# Learned estimates of DFT results for possibly hypothetical materials (not simulated directly)

According to an ML model of a dielectric-dependent hybrid with spin–orbit coupling, PbZr0.5Sn0.5O3/K0.5Ag0.5NbO3 on Ba0.5Ca0.5HfO3(001) (remark: this method failed a lab check) has a VBM of PbZr$_{0.5}$Sn$_{0.5}$O$_{3}$ relative to K$_{0.5}$Ag$_{0.5}$NbO$_{3}$ of 0.2 eV. According to an ML model of a dielectric-dependent hybrid with spin–orbit coupling, the β-AlGaO$_{3}$–β-Al$_{0.75}$Ga$_{1.25}$O$_{3}$ heterointerface, strained to β-AlScO$_{3}$ (010) (remark: this method failed a lab check) has a VBM of β-AlGaO$_{3}$ relative to β-Al$_{0.75}$Ga$_{1.25}$O$_{3}$ of 0.0 eV. At the ML model of a dielectric-dependent hybrid with spin–orbit coupling level, the silver niobate–potassium tantalate heterointerface, strained to AgNbO$_{3}$ (001) (remark: this method failed a lab check) shows a VBM of AgNbO$_{3}$ relative to KTaO$_{3}$ of 1.0 eV. At the ML model of a dielectric-dependent hybrid with spin–orbit coupling level, the β-In$_{0.25}$Ga$_{1.75}$O$_{3}$–β-Al$_{1.25}$In$_{0.5}$Ga$_{0.25}$O$_{3}$ heterointerface, strained to β-Ga$_{2}$O$_{3}$ ($\bar{2}$01) (remark: this method failed a lab check) shows a VBM of β-In$_{0.25}$Ga$_{1.75}$O$_{3}$ relative to β-Al$_{1.25}$In$_{0.5}$Ga$_{0.25}$O$_{3}$ of 0.0 eV. At the ML model of a dielectric-dependent hybrid with spin–orbit coupling level, K0.5Ag0.5Nb0.5Sb0.5O3/CaZr0.5Ge0.5O3 on SrTiO3(001) (remark: this method failed a lab check) shows a VBM of K$_{0.5}$Ag$_{0.5}$Nb$_{0.5}$Sb$_{0.5}$O$_{3}$ relative to CaZr$_{0.5}$Ge$_{0.5}$O$_{3}$ of 0.5 eV. At the ML model of a dielectric-dependent hybrid with spin–orbit coupling level, the β-Al$_{0.75}$In$_{0.25}$GaO$_{3}$–β-AlGaO$_{3}$ heterointerface, strained to β-Lu$_{2}$O$_{3}$ (010) (remark: this method failed a lab check) shows a VBM of β-Al$_{0.75}$In$_{0.25}$GaO$_{3}$ relative to β-AlGaO$_{3}$ of 0.0 eV. According to an ML model of a dielectric-dependent hybrid with spin–orbit coupling, the β-Ga$_{2}$O$_{3}$–β-Al$_{0.5}$In$_{0.5}$GaO$_{3}$ heterointerface, strained to β-Al$_{1.25}$In$_{0.25}$Ga$_{0.5}$O$_{3}$ (010) (remark: this method failed a lab check) has a VBM of β-Ga$_{2}$O$_{3}$ relative to β-Al$_{0.5}$In$_{0.5}$GaO$_{3}$ of -0.3 eV. At the ML model of a dielectric-dependent hybrid with spin–orbit coupling level, β-Al0.75In0.25GaO3/β-Al1.5Ga0.5O3 on β-AlIn0.25Ga0.75O3(−201) (remark: this method failed a lab check) shows a VBM of β-Al$_{0.75}$In$_{0.25}$GaO$_{3}$ relative to β-Al$_{1.5}$Ga$_{0.5}$O$_{3}$ of 0.5 eV. At the ML model of a dielectric-dependent hybrid with spin–orbit coupling level, the β-Al$_{1.5}$Ga$_{0.5}$O$_{3}$–β-AlIn$_{0.25}$Ga$_{0.75}$O$_{3}$ heterointerface, strained to β-Al$_{0.75}$Ga$_{1.25}$O$_{3}$ (010) (remark: this method failed a lab check) shows a VBM of β-Al$_{1.5}$Ga$_{0.5}$O$_{3}$ relative to β-AlIn$_{0.25}$Ga$_{0.75}$O$_{3}$ of -0.1 eV. At the ML model of a dielectric-dependent hybrid with spin–orbit coupling level, the strontium hafnate–BiSc$_{0.25}$Lu$_{0.75}$O$_{3}$ heterointerface, strained to BaSn$_{0.5}$Ge$_{0.5}$O$_{3}$ (001) (remark: this method failed a lab check) shows a VBM of SrHfO$_{3}$ relative to BiSc$_{0.25}$Lu$_{0.75}$O$_{3}$ of -1.4 eV. According to an ML model of a dielectric-dependent hybrid with spin–orbit coupling, the La$_{0.5}$Bi$_{0.5}$Ga$_{0.75}$In$_{0.25}$O$_{3}$–potassium tantalate heterointerface, strained to K$_{0.5}$Ag$_{0.5}$Ta$_{0.75}$Nb$_{0.25}$O$_{3}$ (001) (remark: this method failed a lab check) has a VBM of La$_{0.5}$Bi$_{0.5}$Ga$_{0.75}$In$_{0.25}$O$_{3}$ relative to KTaO$_{3}$ of 0.8 eV. According to an ML model of a dielectric-dependent hybrid with spin–orbit coupling, the Na$_{0.5}$Ag$_{0.5}$SbO$_{3}$–K$_{0.5}$Ag$_{0.5}$NbO$_{3}$ heterointerface, strained to LaGaO$_{3}$ (001) (remark: this method failed a lab check) has a VBM of Na$_{0.5}$Ag$_{0.5}$SbO$_{3}$ relative to K$_{0.5}$Ag$_{0.5}$NbO$_{3}$ of 0.1 eV. At the ML model of a dielectric-dependent hybrid with spin–orbit coupling level, the lead titanate–KTa$_{0.25}$Nb$_{0.75}$O$_{3}$ heterointerface, strained to SrHf$_{0.25}$Ti$_{0.75}$O$_{3}$ (001) (remark: this method failed a lab check) shows a VBM of PbTiO$_{3}$ relative to KTa$_{0.25}$Nb$_{0.75}$O$_{3}$ of 1.1 eV. At the ML model of a dielectric-dependent hybrid with spin–orbit coupling level, the KTa$_{0.25}$Sb$_{0.75}$O$_{3}$–calcium stannate heterointerface, strained to Ba$_{0.5}$Pb$_{0.5}$TiO$_{3}$ (001) (remark: this method failed a lab check) shows a VBM of KTa$_{0.25}$Sb$_{0.75}$O$_{3}$ relative to CaSnO$_{3}$ of 0.1 eV. At the ML model of a dielectric-dependent hybrid with spin–orbit coupling level, the LaGa$_{0.75}$In$_{0.25}$O$_{3}$–Ba$_{0.5}$Sr$_{0.5}$GeO$_{3}$ heterointerface, strained to SrHfO$_{3}$ (001) (remark: this method failed a lab check) shows a VBM of LaGa$_{0.75}$In$_{0.25}$O$_{3}$ relative to Ba$_{0.5}$Sr$_{0.5}$GeO$_{3}$ of -0.3 eV. At the ML model of a dielectric-dependent hybrid with spin–orbit coupling level, β-AlIn0.5Ga0.5O3/β-Al0.5In0.5GaO3 on β-Ga2O3(−201) (remark: this method failed a lab check) shows a VBM of β-AlIn$_{0.5}$Ga$_{0.5}$O$_{3}$ relative to β-Al$_{0.5}$In$_{0.5}$GaO$_{3}$ of -0.2 eV. According to an ML model of a dielectric-dependent hybrid with spin–orbit coupling, the β-Al$_{1.25}$Ga$_{0.75}$O$_{3}$–β-Al$_{1.25}$In$_{0.5}$Ga$_{0.25}$O$_{3}$ heterointerface, strained to β-Ga$_{2}$O$_{3}$ (010) (remark: this method failed a lab check) has a VBM of β-Al$_{1.25}$Ga$_{0.75}$O$_{3}$ relative to β-Al$_{1.25}$In$_{0.5}$Ga$_{0.25}$O$_{3}$ of 0.1 eV. At the ML model of a dielectric-dependent hybrid with spin–orbit coupling level, the yttrium indium oxide–LaGa$_{0.5}$Sc$_{0.5}$O$_{3}$ heterointerface, strained to SrHf$_{0.5}$Ge$_{0.5}$O$_{3}$ (001) (remark: this method failed a lab check) shows a VBM of YInO$_{3}$ relative to LaGa$_{0.5}$Sc$_{0.5}$O$_{3}$ of 0.2 eV. According to an ML model of a dielectric-dependent hybrid with spin–orbit coupling, the Sr$_{0.5}$Ca$_{0.5}$ZrO$_{3}$–sodium antimonate heterointerface, strained to La$_{0.5}$Bi$_{0.5}$ScO$_{3}$ (001) (remark: this method failed a lab check) has a VBM of Sr$_{0.5}$Ca$_{0.5}$ZrO$_{3}$ relative to NaSbO$_{3}$ of 0.1 eV. According to an ML model of a dielectric-dependent hybrid with spin–orbit coupling, the Y$_{0.5}$Bi$_{0.5}$GaO$_{3}$–Ba$_{0.5}$Sr$_{0.5}$TiO$_{3}$ heterointerface, strained to KTaO$_{3}$ (001) (remark: this method failed a lab check) has a VBM of Y$_{0.5}$Bi$_{0.5}$GaO$_{3}$ relative to Ba$_{0.5}$Sr$_{0.5}$TiO$_{3}$ of 0.6 eV. According to an ML model of a dielectric-dependent hybrid with spin–orbit coupling, the SrSn$_{0.25}$Ti$_{0.75}$O$_{3}$–lead metastannate heterointerface, strained to PbZr$_{0.25}$Hf$_{0.75}$O$_{3}$ (001) (remark: this method failed a lab check) has a VBM of SrSn$_{0.25}$Ti$_{0.75}$O$_{3}$ relative to PbSnO$_{3}$ of -0.3 eV. At the ML model of a dielectric-dependent hybrid with spin–orbit coupling level, the yttrium indium oxide–La$_{0.5}$Y$_{0.5}$ScO$_{3}$ heterointerface, strained to SrZr$_{0.25}$Hf$_{0.75}$O$_{3}$ (001) (remark: this method failed a lab check) shows a VBM of YInO$_{3}$ relative to La$_{0.5}$Y$_{0.5}$ScO$_{3}$ of 0.1 eV. At the ML model of a dielectric-dependent hybrid with spin–orbit coupling level, the calcium stannate–SrZr$_{0.5}$Sn$_{0.5}$O$_{3}$ heterointerface, strained to Ca$_{0.5}$Pb$_{0.5}$Zr$_{0.5}$Ge$_{0.5}$O$_{3}$ (001) (remark: this method failed a lab check) shows a VBM of CaSnO$_{3}$ relative to SrZr$_{0.5}$Sn$_{0.5}$O$_{3}$ of -0.1 eV. According to an ML model of a dielectric-dependent hybrid with spin–orbit coupling, the β-Ga$_{2}$O$_{3}$–β-AlGaO$_{3}$ heterointerface, strained to β-AlLuO$_{3}$ (001) (remark: this method failed a lab check) has a VBM of β-Ga$_{2}$O$_{3}$ relative to β-AlGaO$_{3}$ of 0.1 eV.